Estimates for ideal, clean interfaces

Calculations on P6/mmm TaB2(10-11) on P63/mmc Hf(10-11) with ML-r2SCAN+rVV10 yield a work of separation (WoS) of 4.37 J/m^2. Calculations on R-3m PdCoO2(0001) on P63/mmc BaNiO3(10-10) with ML-r2SCAN+rVV10 (remark: this method failed a lab check: work of separation) yield a work of separation (WoS) of 1.79 J/m^2. With ML-r2SCAN+rVV10, we obtain for P-421m BaTe3(001) on F-43m BeTe(100) a work of separation (WoS) of 1.11 J/m^2. Calculations on monoclinic LaTaO4(001) covered by cubic Si(110) with ML-r2SCAN+rVV10 yield a work of separation (WoS) of 1.41 J/m^2. With ML-r2SCAN+rVV10, we obtain for P-6m2 ZrTe(11-20) on Pm-3m YbIn(100) a work of separation (WoS) of 1.73 J/m^2. With ML-r2SCAN+rVV10, we obtain for P63/mmc Be(10-10) on C2/m ZnV2O6(10-1) (remark: this method failed a lab check: work of separation) a work of separation (WoS) of 2.11 J/m^2. Calculations on cubic ScAl3(111) covered by cubic LuPd(100) with ML-r2SCAN+rVV10 yield a work of separation (WoS) of 2.89 J/m^2. With ML-r2SCAN+rVV10, we obtain for Pm-3m LaZn(110) on Fd-3m LaRh2(110) a work of separation (WoS) of 3.14 J/m^2. Calculations on γ′-Cu3Al(100) covered by cubic SrHg(100) with ML-r2SCAN+rVV10 yield a work of separation (WoS) of 1.93 J/m^2. With ML-r2SCAN+rVV10, we obtain for Zr-terminated ZrB2(0001) (aluminium diboride structure) with a TiAl(101) overlayer (remark: this method has passed no lab check, and failed one on pairs that react) an interfacial cleavage energy of 3.82 J/m^2. Calculations on Pm-3m MgPd(100) on I4/mcm Fe2B(001) with ML-r2SCAN+rVV10 yield a work of separation (WoS) of 3.25 J/m^2. Calculations on cubic K2PdCl6(110) covered by C15 NdPt2(110) with ML-r2SCAN+rVV10 (remark: this method failed a lab check: work of separation) yield a work of separation (WoS) of 2.04 J/m^2. With ML-r2SCAN+rVV10, we obtain for tetragonal CuAlS2(101) covered by hexagonal MoTe2(0001) a work of separation (WoS) of 0.28 J/m^2. With ML-r2SCAN+rVV10, we obtain for tetragonal Ga2Te5(101) covered by hexagonal Hf5Si3(10-10) (remark: this method failed a lab check: work of separation) a work of separation (WoS) of 2.73 J/m^2. Calculations on γ-AgI(111)A covered by cubic TiW(111) [bcc (111)] with ML-r2SCAN+rVV10 (remark: this method failed a lab check: work of separation) yield a work of separation (WoS) of 1.94 J/m^2. Calculations on rhombohedral InBO3(10-14) covered by D03 LaMg3(100) with ML-r2SCAN+rVV10 (remark: this method failed a lab check: work of separation) yield a work of separation (WoS) of 2.01 J/m^2. Calculations on rhombohedral Bi(0001) covered by body-centered tetragonal In(001) with ML-r2SCAN+rVV10 yield a work of separation (WoS) of 0.55 J/m^2. With ML-r2SCAN+rVV10, we obtain for orthorhombic ZrPtGe(100) covered by hexagonal YCu5(10-10) a work of separation (WoS) of 3.25 J/m^2. With ML-r2SCAN+rVV10, we obtain for tetragonal Zr3GeO8(101) covered by bcc Ta(100) (remark: this method failed a lab check: work of separation) a work of separation (WoS) of 2.42 J/m^2. With ML-r2SCAN+rVV10, we obtain for P63/mmc Tc(10-10) on Pm-3m Mg3NF3(100) (remark: this method failed a lab check: work of separation) a work of separation (WoS) of 1.97 J/m^2. With ML-r2SCAN+rVV10, we obtain for fcc Cu(100) covered by D03 LaMg3(111) a work of separation (WoS) of 2.32 J/m^2. Calculations on P21/m Ir4Si5(001) on Pnma PtGe(011) with ML-r2SCAN+rVV10 yield a work of separation (WoS) of 2.92 J/m^2. With ML-r2SCAN+rVV10, we obtain for tetragonal BaHI(001) covered by trigonal La2O3(0001) a work of separation (WoS) of 0.3 J/m^2. With ML-r2SCAN+rVV10, we obtain for orthorhombic Ru4Si3(001) covered by cubic LuMg(100) a work of separation (WoS) of 3.64 J/m^2.